YAg/ZnSe(001) contact by ML-DFT-r2SCAN -> interface energy -1.66 J/m²
RhO2/AlGaN2(10-10) contact by ML-DFT-r2SCAN -> interface energy -0.96 J/m²
V3Rh/β-Ga2O3(100) contact by ML-DFT-r2SCAN -> interface energy -0.09 J/m²
Au2Ga/InAs(110) contact by ML-DFT-r2SCAN -> interface energy 0.38 J/m²